Estimated by a model fitted to DFT

P4/nmm BaHI(001) on P-3m1 BaMg2Bi2(10-11); surrogate r²SCAN+rVV10; work of separation (WoS) 0.26 J/m^2
P63/mmc Pt2Si3(0001) on P-3m1 NiTe2(0001); surrogate r²SCAN+rVV10; work of separation (WoS) 1.62 J/m^2
trigonal Ta₂C(0001) on top of tetragonal MgSiAs₂(110); surrogate r²SCAN+rVV10 (remark: this method failed a lab check: work of separation); work of separation (WoS) 2.99 J/m^2
Ba(110) deposited on Mo-terminated Mo₃Si(110); surrogate r²SCAN+rVV10 (remark: this method has passed no lab check, and failed one on pairs that react); interfacial cleavage energy 2.26 J/m^2
Pm-3m TiTc(100) on P63/mmc BN(0001); surrogate r²SCAN+rVV10 (remark: this method failed a lab check: work of separation); work of separation (WoS) 1.03 J/m^2
Pm-3m YMg(100) on R-3m Ca2AsI(10-14); surrogate r²SCAN+rVV10 (remark: this method failed a lab check: work of separation); work of separation (WoS) 0.87 J/m^2
P42/mnm MoO2(101) on Pnma SrCO3(100); surrogate r²SCAN+rVV10 (remark: this method failed a lab check: work of separation); work of separation (WoS) 1.31 J/m^2
hexagonal WSe₂(0001) on top of orthorhombic CsS(101); surrogate r²SCAN+rVV10; work of separation (WoS) 0.24 J/m^2
413 MAX phase AlTi₄N₃(0001) on top of monoclinic MnPS₃(001); surrogate r²SCAN+rVV10 (remark: this method failed a lab check: work of separation); work of separation (WoS) 3.3 J/m^2
MgCu2-type HfMo₂(100) on top of cubic Cs₂TeBr₆(100); surrogate r²SCAN+rVV10 (remark: this method failed a lab check: work of separation); work of separation (WoS) 0.72 J/m^2
body-centered cubic Li(100) on top of orthorhombic BaZnF₄(010); surrogate r²SCAN+rVV10 (remark: this method failed a lab check: work of separation); work of separation (WoS) 0.66 J/m^2
Cmcm YSi(010) on F-43m NbRuSb(110); surrogate r²SCAN+rVV10 (remark: this method failed a lab check: work of separation); work of separation (WoS) 2.33 J/m^2
trigonal SiO₂(10-10) on top of monoclinic Te₂O₅(001); surrogate r²SCAN+rVV10; work of separation (WoS) 3.34 J/m^2
cubic ScB₁₂(110) on top of orthorhombic CaTiO₃(100); surrogate r²SCAN+rVV10 (remark: this method failed a lab check: work of separation); work of separation (WoS) 2.63 J/m^2
tetragonal Zr₂Ni(211) on top of γ-Ni(111); surrogate r²SCAN+rVV10; work of separation (WoS) 4.54 J/m^2
tetragonal YSi₂(001) on top of hexagonal Hf₅Ge₃(10-10); surrogate r²SCAN+rVV10; work of separation (WoS) 3.22 J/m^2